TiPdSn [P-62m], (11-21) surface / ML-r2SCAN meta-GGA / E_ads(F) from r2SCAN: -2.14 eV
amorphous SiO2/HfO2 with an oxide layer of 50% B and 50% Mg / ML-r2SCAN meta-GGA (remark: a learned potential made the glass; this method failed a lab check; the HfO2 is largely crystalline) / ΔVT: -0.281 V
Ca2SnAsO6 [No. 11] / ML-HSE06 hybrid DFT / predicted VBM–CBM gap: 0.00 eV
amorphous Si70Co30 oxide / ML-r2SCAN meta-GGA (remark: a learned potential made the glass) / εs: 5.13
Mg8Cd2SeS9 [No. 161], 300 K / ML-r2SCAN meta-GGA / isotopically pure lattice thermal conductivity: 10.7 W m⁻¹ K⁻¹
(11-1)-oriented As8O15 surface [No. 2] / ML-RPBE / E_ads of CO (RPBE): -0.20 eV
Zn2BeO3 [No. 44], Al_Zn center, in the growth limit that most favours this defect / ML-r2SCAN with HSE06 band edges (remark: further charges may be stable) / formation energy (EF = Eg/2): -0.72 eV
amorphous Sr46La30Si24 oxide / ML-r2SCAN meta-GGA (remark: a learned potential made the glass) / predicted E_gap (incl. tail states): 3.84 eV